- I41/amd Mo2N(100) on P3112 V6C5(0001): ML-r2SCAN+rVV10 (remark: this method failed a lab check) work of separation 4.50 J m⁻²
- (012) InGeTaS5 surface in P-1, from the bulk band edges: ML-HSE IP 6.19 eV
- amorphous Al33B25Y25Si17 oxide: ML-r²SCAN (remark: a learned potential made the glass) static relative permittivity ε_r 8.7
- GaAs0.5Sb0.5/Al0.875Ga0.125As0.625Sb0.375 on InP(001): ML-HSE06+SOC (remark: this method failed a lab check) CBO (second layer relative to the first layer) 0.35 eV
- Y2InSi in P21/m, neutral vacancy on the Y sublattice (VY), Y-rich regime: ML-r²SCAN formation energy E_f 3.24 eV
- Si3Ge (110) [diamond structure (100)]/InP (100) interface: ML-r2SCAN+rVV10 with HSE06 band edges VBO (film relative to the substrate) 0.44 eV
- TiN(001) on BiOCl(001) (matlockite structure): ML-r2SCAN+rVV10 (remark: this method failed a lab check) work of separation 0.47 J m⁻²
- single-layer WSi2N4/Ru (10-11) interface: ML-r2SCAN+rVV10 unrelaxed work of adhesion 0.61 J m⁻²
- Sr3BeTe4 in I-42m, interstitial Sr: ML-r2SCAN+rVV10 with HSE06 band edges (remark: further charges may be stable) trap level E_t − E_v (+1/0) 2.26 eV
- amorphous SiO2/HfO2 with a mixed-oxide dipole layer (50% Sr, 50% Zr): ML-r²SCAN (remark: a learned potential made the glass; this method failed a lab check; the HfO2 is largely crystalline) V_th shift -0.695 V
- GaP0.0625As0.9375–Ga0.8125Al0.1875As heterointerface on Si0.25Ge0.75(001): ML-HSE06+SOC (remark: this method failed a lab check) VBO (first layer relative to the second layer) 0.08 eV
- Ga0.8125Al0.1875N–Zn0.875Mg0.125O heterointerface on AlN(0001): ML-HSE06+SOC (remark: this method failed a lab check) VBO (first layer relative to the second layer) -0.17 eV
- CuPo in R-3m, (10-11) surface: ML-RPBE RPBE ΔE_ads(*H) 0.37 eV
- fcc cobalt, dilute limit of Pt doping: ML-r²SCAN solution enthalpy referenced to the pure solute element -0.08 eV
- Cu2HfI6 in P1: ML-r2SCAN+rVV10 bulk modulus B 14.6 GPa
- TaNb2Ru5 in Pbam: ML-r²SCAN bulk modulus B 273 GPa